Estimated by a model fitted to DFT

## β-gallium(III) oxide in C2/m, No. 12, complex formed by a B substitutional on Ga and a Mg substitutional on Ga
estimated HSE results
remark: shallow levels aren't counted
acceptor ionization energy (0/-): 1.16 eV

## bixbyite In2O3 in Ia-3, interstitial F next to interstitial O
surrogate HSE results
remark: shallow levels aren't counted
E(+/0) - E_VBM: 1.03 eV

## wurtzite BeO in P63mc, Ta on Be's site next to interstitial N
surrogate HSE results
remark: shallow levels aren't counted
E(2+/+) - E_VBM: 3.78 eV

## sapphire (aluminum oxide), complex formed by a Hf substitutional on Al and a Nb substitutional on Al
estimated HSE results
remark: shallow levels aren't counted
E(+/0) - E_VBM: 6.07 eV

## alpha-quartz silicon dioxide, complex formed by a F substitutional on O and interstitial K
surrogate HSE results
remark: shallow levels aren't counted
E(0/2-) - E_VBM: 7.47 eV

## 2H-molybdenum disulphide in P63/mmc, No. 194, complex formed by an Ag substitutional on Mo and a P substitutional on S
ML-estimated HSE results
remark: shallow levels aren't counted
E(-/2-) - E_VBM: 0.83 eV

## wurtzite AlN in P63mc, Ga on Al's site next to P on N's site
ML-HSE results
remark: shallow levels aren't counted
E(3+/2+) - E_VBM: 0.25 eV

## beta-silicon nitride, complex formed by an In substitutional on Si and a La substitutional on Si
ML-predicted HSE results
remark: shallow levels aren't counted
acceptor ionization energy (0/-): 1.06 eV

## cubic boron arsenide in F-43m, No. 216, complex formed by a Ge substitutional on B and a K substitutional on B
surrogate HSE results
remark: shallow levels aren't counted
acceptor ionization energy (0/-): 1 eV

## wurtzite gallium(III) nitride, complex formed by a F substitutional on N and interstitial K
ML-predicted HSE results
remark: shallow levels aren't counted
E(3+/+) - E_VBM: 1.99 eV

## HfO2 (hafnia) in Pca21, No. 29, complex formed by a Ti substitutional on Hf and interstitial Na
surrogate HSE results
remark: shallow levels aren't counted
acceptor ionization energy (0/-): 4.94 eV

## HfZrO4 (HZO) in Pc, No. 7, complex formed by a Ti substitutional on Hf and interstitial Be, modeled as an ordered alloy
surrogate HSE results
remark: shallow levels aren't counted
acceptor ionization energy (0/-): 4.74 eV